# Predictions of a model fitted to DFT for real and hypothetical materials

At the ML-r2SCAN+rVV10 with HSE06 band edges level, La_Ba in BaTe2F10 (C2/c, No. 15) (growth conditions giving the lowest defect formation energy) (remark: further charges may be stable) shows a defect formation energy of the +1 charge state for EF at the valence band edge of -2.45 eV.
According to ML-r2SCAN+U, BaErP2O8 (P21/c, No. 14) (temperature: 300 K) has a phonon thermal conductivity (κph) of 1.28 W/(m K).